Estimated by a model fitted to DFT

| compound | space group | system | theory | remark | result |
|---|---|---|---|---|---|
| GeO2 | - | interstitial Fe atoms, q = +3, rutile | ML-HSE06 | - | migration barrier 0.88 eV |
| diamond | - | nearest-neighbor pair of a F interstitial and N on the C site | ML-HSE06 | shallow levels aren't counted | charge transition level (-1/-2) below the conduction band minimum 0.09 eV |
| beta-Ga2O3 | C2/m | Si_O-W_Ga complex | surrogate HSE06 | - | binding energy (Fermi level at mid-gap) 0.14 eV |
| alpha-Al2O3 | - | lithium at an aluminum site paired with a Ni_i interstitial | ML-estimated HSE06 | - | binding energy (attraction positive) for Li_Al(-1) + Ni_i(+2) → Li_Al–Ni_i(+1) 2.91 eV |
| polar orthorhombic HfO2 | - | Ta_Hf-Be_i pair | surrogate HSE06 | - | pair binding energy (Ta_Hf(-1) + Be_i(0) → Ta_Hf–Be_i(-1)) 0.75 eV |
| silicon | - | interstitial Cu next to interstitial F | ML-predicted HSE06 | - | binding energy evaluated at the conduction band's bottom 0.75 eV |
| zinc-blende GaSb | - | S_Sb substitution paired with a manganese interstitial | ML-predicted HSE06 | shallow levels aren't counted | +1/0 ionization level above the VBM 0.53 eV |
| HfZrO4 | Pc | complex of As substituting for Hf and the Cd_Hf substitutional defect at nearest-neighbour separation, an ordered alloy | surrogate HSE06 | shallow levels aren't counted | +2/+1 thermodynamic level (from VBM) 0.35 eV |
| α-quartz SiO2 | - | complex of Sr substituting for Si and the As-on-O substitution at nearest-neighbour separation | surrogate HSE06 | - | binding energy (positive if they attract) (between neutral defects) 5.17 eV |
| ZnTe | F-43m | complex of the C-on-Zn substitution and interstitial C at nearest-neighbour separation | estimated HSE06 | shallow levels aren't counted | ε(+2/0) above the valence band maximum 0.49 eV |
| monoclinic ZrO2 | - | complex of nitrogen at an oxygen site and interstitial copper | ML-predicted HSE06 | shallow levels aren't counted | +1/0 level relative to the VBM 2.54 eV |
| zinc-blende GaAs | - | 1NN complex of one Sn atom in place of a host Ga atom with Se substituting for As | ML-HSE06 | - | charge-neutral pair binding energy 0.16 eV |